Machine-learning estimates, not calculations

Within ML-estimated HSE06, interstitial F beside N at a Si site in 4H-SiC in P63mc (remark: shallow levels aren't counted) is found to have a ε(-1/-2) measured down from the conduction band edge of 0.27 eV.

Within ML-HSE06, a nearest-neighbor pair of Te replacing an O atom and substitutional Ta on the Hf sublattice in Hf0.5Zr0.5O2 in hafnia's polar orthorhombic form, with Hf and Zr in alternate (001) planes is found to have a pair binding energy (Ta_Hf(+1) + Te_O(+4) → Ta_Hf–Te_O(+5)) of -0.15 eV.